- β-Al1.5In0.25Ga0.25O3/β-Al0.75In0.5Ga0.75O3 grown on β-AlGaO3(001): an ML model of a dielectric-dependent hybrid with spin–orbit coupling (remark: this method failed a lab check) conduction band offset of β-Al0.75In0.5Ga0.75O3 with respect to β-Al1.5In0.25Ga0.25O3 -0.93 eV
- SrTiO3/Y0.5La0.5ScO3 grown on SrTiO3(001): an ML model of a dielectric-dependent hybrid with spin–orbit coupling (remark: this method failed a lab check) conduction band offset of La0.5Y0.5ScO3 with respect to SrTiO3 2.69 eV
- β-AlGaO3/β-Ga2O3 on β-Al2O3(010): an ML model of a dielectric-dependent hybrid with spin–orbit coupling (remark: this method failed a lab check) conduction band offset of β-Ga2O3 with respect to β-AlGaO3 -1.21 eV
- β-Al0.75In0.5Ga0.75O3/β-Al1.25In0.25Ga0.5O3 grown on β-Ga2O3(−201): an ML model of a dielectric-dependent hybrid with spin–orbit coupling (remark: this method failed a lab check) conduction band offset of β-Al1.25In0.25Ga0.5O3 with respect to β-Al0.75In0.5Ga0.75O3 0.56 eV